ML-r2SCAN gives amorphous Al2O3 covered by Ru3Ga (remark: a learned potential made the glass) an ideal work of separation with unrelaxed surfaces of 1.19 J m-2.
ML-r2SCAN gives amorphous Al2O3 covered by Ti3Ca (remark: a learned potential made the glass) an ideal work of separation with unrelaxed surfaces of 2.90 J m-2.
ML-r2SCAN predicts that amorphous HfO2 covered by Ir3Cd (remark: a learned potential made the glass) has an ideal work of separation with unrelaxed surfaces of 1.32 J m-2.
ML-r2SCAN predicts that crystalline CuPt on amorphous Al2O3 (remark: a learned potential made the glass) has an ideal work of separation with unrelaxed surfaces of 1.12 J m-2.
ML-r2SCAN gives Ag3Ru on amorphous HfO2 (remark: a learned potential made the glass) an ideal work of separation with unrelaxed surfaces of 0.60 J m-2.
ML-r2SCAN predicts that amorphous HfO2 covered by crystalline RuW, with 4.5 O/nm² at the interface (remark: a learned potential made the glass) has an ideal work of separation with unrelaxed surfaces of 2.75 J m-2.
ML-r2SCAN gives largely disordered Pt3Y on amorphous HfO2 (remark: a learned potential made the glass) an ideal work of separation with unrelaxed surfaces of 3.09 J m-2.
ML-r2SCAN predicts that amorphous HfSiO4 covered by La3Al (remark: a learned potential made the glass) has an ideal work of separation with unrelaxed surfaces of 2.64 J m-2.
ML-r2SCAN gives amorphous ZrO2 covered by Al3Mo (remark: a learned potential made the glass) an ideal work of separation with unrelaxed surfaces of 1.90 J m-2.
ML-r2SCAN gives amorphous HfSiO4 covered by Sn3Pb (remark: a learned potential made the glass) an ideal work of separation with unrelaxed surfaces of 0.22 J m-2.
ML-r2SCAN predicts that amorphous SiO2 covered by Ir3Tc (remark: a learned potential made the glass) has an ideal work of separation with unrelaxed surfaces of 0.76 J m-2.
ML-r2SCAN predicts that amorphous Al2O3 covered by TaPb (remark: a learned potential made the glass) has an ideal work of separation with unrelaxed surfaces of 0.27 J m-2.
ML-r2SCAN predicts that amorphous Al2O3 covered by RuRe (remark: a learned potential made the glass) has an ideal work of separation with unrelaxed surfaces of 1.76 J m-2.
ML-r2SCAN predicts that amorphous ZrO2 covered by crystalline MoRe, with 7 O/nm² at the interface (remark: a learned potential made the glass) has an ideal work of separation with unrelaxed surfaces of 2.74 J m-2.
ML-r2SCAN predicts that amorphous Al2O3 covered by crystalline Nb3Pd, with 7 O/nm² at the interface (remark: a learned potential made the glass) has an ideal work of separation with unrelaxed surfaces of 2.06 J m-2.
ML-r2SCAN gives amorphous HfO2 covered by TcMo (remark: a learned potential made the glass) an ideal work of separation with unrelaxed surfaces of 2.69 J m-2.
ML-r2SCAN gives amorphous HfO2 covered by largely disordered BeHf (remark: a learned potential made the glass) an ideal work of separation with unrelaxed surfaces of 4.09 J m-2.
ML-r2SCAN predicts that Ag3Pt on amorphous HfO2 with 2 O/nm² between them (remark: a learned potential made the glass) has an ideal work of separation with unrelaxed surfaces of 1.92 J m-2.
ML-r2SCAN predicts that amorphous HfO2 covered by AuBa (remark: a learned potential made the glass) has an ideal work of separation with unrelaxed surfaces of 1.93 J m-2.
ML-r2SCAN predicts that Be3Hf on amorphous HfSiO4 (remark: a learned potential made the glass) has an ideal work of separation with unrelaxed surfaces of 2.55 J m-2.
ML-r2SCAN gives amorphous HfO2 covered by crystalline Sc3NbC4 (remark: a learned potential made the glass) an ideal work of separation with unrelaxed surfaces of 3.77 J m-2.
ML-r2SCAN gives amorphous Al2O3 covered by LaSb (remark: a learned potential made the glass) an ideal work of separation with unrelaxed surfaces of 1.71 J m-2.
ML-r2SCAN gives crystalline Ta3HfC4 on amorphous HfO2 (remark: a learned potential made the glass) an ideal work of separation with unrelaxed surfaces of 2.02 J m-2.
ML-r2SCAN gives amorphous HfO2 covered by crystalline Mo3ScN4 (remark: a learned potential made the glass) an ideal work of separation with unrelaxed surfaces of 2.17 J m-2.
ML-r2SCAN gives amorphous ZrO2 covered by crystalline IrBa, with 2 O/nm² at the interface (remark: a learned potential made the glass) an ideal work of separation with unrelaxed surfaces of 2.78 J m-2.
ML-r2SCAN predicts that amorphous Al2O3 covered by Co3Mn (remark: a learned potential made the glass) has an ideal work of separation with unrelaxed surfaces of 1.75 J m-2.
ML-r2SCAN gives crystalline RhN on amorphous HfO2 with 2 O/nm² between them (remark: a learned potential made the glass) an ideal work of separation with unrelaxed surfaces of 2.54 J m-2.
ML-r2SCAN gives amorphous Al2O3 covered by Au3Pt, with 4.5 O/nm² at the interface (remark: a learned potential made the glass) an ideal work of separation with unrelaxed surfaces of 2.01 J m-2.
ML-r2SCAN gives amorphous Al2O3 covered by Ti3Fe, with 2 O/nm² at the interface (remark: a learned potential made the glass) an ideal work of separation with unrelaxed surfaces of 3.36 J m-2.
ML-r2SCAN gives amorphous ZrO2 covered by crystalline Ti3MoN4, with 4.5 O/nm² at the interface (remark: a learned potential made the glass) an ideal work of separation with unrelaxed surfaces of 4.68 J m-2.
ML-r2SCAN predicts that amorphous Al2O3 covered by Ta3Ag (remark: a learned potential made the glass) has an ideal work of separation with unrelaxed surfaces of 1.54 J m-2.
ML-r2SCAN gives amorphous ZrO2 covered by Ta3Si (remark: a learned potential made the glass) an ideal work of separation with unrelaxed surfaces of 2.90 J m-2.